Calculated results with some random noise added

formula	symmetry	system	method	remark	result
HfZrO4	Pc	complex of aluminum replacing a zirconium atom and a Sc_Hf substitution, an ordered alloy	approximate HSE06	the host may rearrange around Al_Zr–Sc_Hf(0); Al_Zr–Sc_Hf can rearrange into a lower defect	ε(0/-2) measured down from the conduction band edge 3.81 eV
bulk hexagonal BN	-	Si occupying one B site with the C_N substitutional defect as its nearest neighbour	approximate HSE06	C_N–Si_B(-2) may not be converged	0/-2 transition level relative to the CBM (downward) 0.77 eV
orthorhombic Si2N2O	-	F substituting for O paired with an O vacancy	approximate HSE06	-	+3/+1 level below the conduction band minimum 5.28 eV
zircon, ZrSiO4	-	complex of a phosphorus atom occupying a silicon site and a vacant oxygen site	approximate HSE06	-	transition level below conduction band (0/-1) 0.88 eV